Machine-learning estimates, not calculations

| Crystal | Symmetry | Case | Theory | Result |
|---|---|---|---|---|
| 4H-SiC | P6₃mc | As_Si–Lu_C center | surrogate hybrid DFT (HSE06) | E_bind for As_Si• + Lu_C′ -> (As_Si–Lu_C)× (isolated defects minus complex) 1.23 eV |
| baddeleyite (ZrO₂) | - | Zn_Zr–Hᵢ center | ML-hybrid DFT (HSE06) | E_bind for neutral defects (isolated defects minus complex) 4.68 eV |